Estimates, from a fitted model

For each compound: ML-estimated electrical resistivity [μΩ·cm]; ML-estimated Debye temperature θ_D [K]; ML-estimated temperature of fusion [K]; ML-estimated Vickers hardness H_V [GPa]
Ag$_2$As is 51 202 945 1.10
Sn$_3$W$_2$ is 127 275 1536 4.57
ErCo2B2N is 61 496 1939 13.3
HoRu2Ge2 is 45.2 292 1978 4.93
Mn$_{0.25}$Mg$_{0.75}$ is 41.8 393 1023 1.62
LuCoAsS is 155 296 1639 5.1
Ca$_5$MnSn$_3$ is 165 257 1411 2.44
AgBiY is 63 202 1526 1.97
CaPt2Pb is 27.2 176 1481 3.17
monoclinic Ba$_3$Hf$_3$O$_4$ (C2/c) is 144 235 2005 6.1
MoMn$_2$ is 107 441 1791 8.9
NdAl4In2Au is 26.3 287 1258 3.71
Ru$_4$C is 47.0 447 1947 8.0
KV$_2$Te$_4$ is 430 152 1074 1.54
Ce4Mg5Ge6 (Cmc21) is 141 301 1567 4.47
Pd0.95Ni0.05 (Fm-3m) is 11.3 280 1679 0.87
NbRh2 is 47.8 393 1979 7.6
LaMn$_{0.62}$Si$_{1.38}$ is 176 312 1613 6.1
Sm3S is 129 213 1745 1.81
Hf$_4$Rh$_2$O is 276 181 1985 7.9
Te$_6$Sb$_5$ is 78 167 854 0.72
TaSiN is 55 557 2277 14.9
CeSi$_5$ is 91 431 1388 6.6
NiBe5 is 10.8 883 1785 8.3
EuCrPO is 1041 317 1745 5.5
Al13Ni4 is 21.5 518 1222 6.7
Yb2P7Pd12 is 97 235 1390 4.86
Re$_2$Pd$_2$O$_7$ is 71 414 1521 11.1
DySi4Mo is 71 500 1808 9.1
Nd$_{21}$Fe$_8$Sn$_7$C$_{12}$ is 205 264 1543 5.1
SiAl$_2$ is 12.4 453 950 4.30
B1.92Si0.08W is 36.4 618 2583 24.2